Estimated by a model fitted to DFT

| crystal | theory | remark | work of separation [J/m²] |
|---|---|---|---|
| Fe(100) [Im-3m] with a PaAs2(001) [P4/nmm] overlayer | ML-estimated r²SCAN+rVV10 | - | 3.93 |
| V(110) on a Ca-terminated CaTiO3(010) (orthorhombic perovskite structure) substrate | ML-estimated r²SCAN+rVV10 | this method failed a lab check: a work of adhesion's change between two substrates | 1.7 |
| BAs(100) [F-43m] with a Ni3Si(100) [Pm-3m] overlayer | ML-estimated r²SCAN+rVV10 | this method failed a lab check: work of separation | 4.03 |
| SrMg2As2(10-11) [P-3m1] with a K2PtCl4(201) [P4/mmm] overlayer | ML-estimated r²SCAN+rVV10 | - | 0.29 |
| SiSe2(010) [Ibam] with an In(101) [I4/mmm] overlayer | ML-estimated r²SCAN+rVV10 | this method failed a lab check: work of separation | 0.26 |
| Im-3m Cr(100) on R-3m KErS2(0001) | ML-estimated r²SCAN+rVV10 | this method failed a lab check: work of separation | 0.27 |
| TiH2(112) [I4/mmm] with a Cu(100) [Fm-3m] overlayer | ML-estimated r²SCAN+rVV10 | - | 2.26 |
| YAg(110) [Pm-3m] with a Nb3B4(101) [Immm] overlayer | ML-estimated r²SCAN+rVV10 | - | 3.38 |